Machine-learning estimates, not calculations

ML-estimated r2SCAN+rVV10 run on P63/mmc Re(0001) on P42/mnm TaO2(100) finished: work of separation = 2.74 J/m²
ML-estimated r2SCAN+rVV10 run on Pm-3m LaPb3(111) on Fm-3m Co(110) finished: work of separation = 2.62 J/m²
ML-estimated r2SCAN+rVV10 run on AlF3(01-12) (R-3c) with a NiGe(001) (Pnma) overlayer (remark: this method failed a lab check: work of separation) finished: work of separation = 0.36 J/m²
ML-estimated r2SCAN+rVV10 run on Fm-3m Ar(111) on Fm-3m Na2Se(111) finished: work of separation = 0.06 J/m²